Estimates, from a fitted model

Columns: ML-estimated bandgap [electronvolts]; ML-estimated heat of formation [eV/atom]
BiAl0.92As0.08S3 1.7 -0.77
K2ScSbTe4 0.9 -0.98
calcium barium zinc arsenide Ca0.9Ba0.1Zn2As2 1.1 -0.75
lanthanum yttrium rhodium oxide La0.5Y0.5RhO3 1.5 -2.46
neodymium lanthanum aluminum oxide Nd0.05La0.95AlO3 (R-3c) 5.8 -3.72
rubidium bismuth oxide Rb2BiO3 1.6 -1.45
Te0.4H12S0.6N4O3 4.2 -0.36
intermetallic Ba3.69Ce0.31Bi3 0.27 -1.09
BaCuAsSe3 1.6 -0.92
PbMn(SiO3)2 3.8 -2.55
Al7Ga3SbAs9 1.8 -0.50
Ba0.79Sr1.21ZnWO6 3.6 -2.72
CrAg(AsSe3)2 0.9 -0.28
neodymium tin oxide Nd2SnO5 4.3 -3.14
Rb0.06Tl5.94CuTe2O10 2.3 -0.99
cadmium barium oxide Cd0.9Ba0.1O (Fm-3m) 2.6 -1.48
BaS0.25Se0.75 3.4 -2.35
K2Sm2P2Se6 (C2/m) 2.1 -1.33
Ce15B8N15O10 2.8 -2.41
Ca2ScSb0.75In0.25O6 (P21/c) 3.9 -3.06
BiI0.58Br0.42O 1.8 -1.09
CsPbBr2.18Cl0.82 2.4 -1.48
Cd0.56SZn0.44 2.8 -0.88
europium zinc sulfide Eu0.97Zn0.03S 1.7 -2.43